Approximate values: calculated results with some random noise added.

For diffusion of the Sn(Ti)-Vac(Ti) complex in anatase TiO2 (net charge -4) (remark: The r2SCAN search in 96 sites also met a path whose top is at only about 2.1 eV), the approximate DFT-r2SCAN top of the highest hop in which the guest moves is 2.8 eV.
We consider H as an interstitial at the interface of Si0.5Ge0.5 on Si(111) (0.65×10¹⁴ per cm²) (remark: the alloy is an ordered stand-in), for which the approximate DFT-r2SCAN segregation energy (from the interior of Si0.5Ge0.5) is about 0.03 eV.
Property: hole barrier from the lower sheet into the upper; system: the MoTeSe/PtSe2 vdW heterojunction (remark: this method failed a lab check: barrier for holes); approximate r²SCAN+rVV10 with HSE06 band edges value: -0.25 eV.
The approximate r²SCAN+rVV10 with HSE06 band edges prediction for the electron barrier from the lower sheet into the upper of the SnS2/Bi2Te2Se vdW heterojunction is 0.12 eV.
The approximate DFT-r2SCAN free energy of segregation to grain boundaries for thallium in titanium at 600 K is about -0.22 eV.
For monolayer ZrS2 on ZrSiS, we find the approximate r²SCAN+rVV10 unrelaxed work of separation to be 0.40 J/m².
The approximate r²SCAN (Ansatz, unrelaxed, spin orbit: False) data give the segregation energy from the bulk for the In-doped a-Ti0.50(Si,Ge)0.50/Si0.5Ge0.5 contact (sample 3, dopant on Ge site 3 in plane 2, with 2 Ge and 2 Si neighbors) as about -0.71 eV.
